Estimated by a model fitted to DFT

| Formula | Symmetry | Case | Theory | Result |
|---|---|---|---|---|
| 4H-silicon carbide | P6_3mc, no. 186 | tin–zinc defect pair (Sn_{C}–Zn_{Si}) | ML-predicted HSE06 | pairing energy for Sn_{C}^{×} + Zn_{Si}′ → (Sn_{C}-Zn_{Si})′ (energy cost of separating the pair) 1.4 eV |
| rutile tin dioxide | P4_2/mnm, no. 136 | carbon–tantalum defect pair (C_{Sn}–Ta_{Sn}) | ML-HSE06 | pairing energy for neutral pair from neutral constituents (energy cost of separating the pair) 0.51 eV |
| zinc blende gallium phosphide | - | gallium divacancy (V_{Ga}–V_{Ga}) | ML-estimated HSE06 | pairing energy for p-type limit, EF = Ev (energy cost of separating the pair) 1.09 eV |
| HfZrO4 | Pc | Mn on Zr's site next to Na on Hf's site, an ordered alloy | estimated HSE06 | pairing energy for Mn_{Zr}′′′ + Na_{Hf}′′′ → (Mn_{Zr}-Na_{Hf})′′′′′′ (energy cost of separating the pair) -1.2 eV |
| alpha-gallium nitride | - | bromine–beryllium defect pair (Br_{N}–Be_{i}) | estimated HSE06 | pairing energy for Br_{N}^{×} + Be_{i}^{••} + 2 e⁻ → (Br_{N}-Be_{i})^{×} (energy cost of separating the pair) 0.52 eV |
| zinc-blende GaSb | F-43m | Mo on Ga's site next to interstitial Cu | surrogate HSE06 | pairing energy for EF = Ev + Eg/2 (energy cost of separating the pair) 0.26 eV |
| monoclinic ZrO2 | P21/c | Mo on Zr's site next to interstitial H | ML-HSE06 | pairing energy for Mo_{Zr}^{•} + H_{i}^{•} → (Mo_{Zr}-H_{i})^{••} (energy cost of separating the pair) -0.09 eV |
| hexagonal lanthanum oxide | P-3m1, no. 164 | tellurium–chromium defect pair (Te_{O}–Cr_{i}) | ML-estimated HSE06 | pairing energy for Te_{O}^{×} + Cr_{i}′ → (Te_{O}-Cr_{i})′ (energy cost of separating the pair) 0.66 eV |